Estimated by a model fitted to DFT

- orthorhombic AlInN$_2$(100) [wurtzite (11-20)]/monoclinic HgCdO$_2$(010) interface: surrogate r2SCAN+rVV10 work of interfacial separation 1.8 J m⁻²
- Fe(110) on V-ended V2AlC(0001) (211 MAX structure): surrogate r2SCAN+rVV10 (remark: this method has passed no lab check, and failed one on pairs that react) work of separation (WoS) 5.4 J m⁻²
- hexagonal Pt$_2$B(10$\bar{1}$0)/orthorhombic BaI$_2$(001) interface: surrogate r2SCAN+rVV10 (remark: this method failed a lab check: work of separation) work of interfacial separation 0.6 J m⁻²
- I41md NbP(001) on P213 PtAl(110): surrogate r2SCAN+rVV10 work of interfacial separation 4 J m⁻²
- rutile IrO$_2$(101)/cubic HfRu(100) interface: surrogate r2SCAN+rVV10 work of interfacial separation 6.1 J m⁻²
- cubic ZrRu(100)/L12 VRh$_3$(110) interface: surrogate r2SCAN+rVV10 work of interfacial separation 5 J m⁻²
- tetragonal CuGaSe$_2$(110)/tetragonal InGaSb$_2$(100) [zincblende (110)] interface: surrogate r2SCAN+rVV10 work of interfacial separation 0.5 J m⁻²
- fcc Pd(111)/orthorhombic RuGa$_2$(001) interface: surrogate r2SCAN+rVV10 (remark: this method failed a lab check: work of separation) work of interfacial separation 4.3 J m⁻²
- hexagonal Ta$_2$GaC(0001)/trigonal Ti$_3$O(0001) interface: surrogate r2SCAN+rVV10 work of interfacial separation 5.4 J m⁻²
- P63/mmc ZrNi3(10-11) on Pmc21 AlGaN2(010) [wurtzite (10-10)]: surrogate r2SCAN+rVV10 (remark: this method failed a lab check: work of separation) work of interfacial separation 2.8 J m⁻²
- Fd-3m NdPt2(110) on I4/mcm V5Si3(110): surrogate r2SCAN+rVV10 work of interfacial separation 3.9 J m⁻²
- orthorhombic ZrGe$_2$(010)/orthorhombic SiS$_2$(010) interface: surrogate r2SCAN+rVV10 (remark: this method failed a lab check: work of separation) work of interfacial separation 1 J m⁻²
- C15 YPt$_2$(111)/TiO$_2$(101) (P4$_2$/mnm) interface: surrogate r2SCAN+rVV10 (remark: this method failed a lab check: work of separation) work of interfacial separation 3.3 J m⁻²
- WC-type ZrTe(10$\bar{1}$0)/tetragonal W$_2$B(001) interface: surrogate r2SCAN+rVV10 work of interfacial separation 2.6 J m⁻²
- hexagonal NbAu$_2$(10$\bar{1}$0)/bcc Na(100) interface: surrogate r2SCAN+rVV10 work of interfacial separation 1.8 J m⁻²
- cubic Sc$_4$C$_3$(100)/monoclinic TaON(100) interface: surrogate r2SCAN+rVV10 work of interfacial separation 2.5 J m⁻²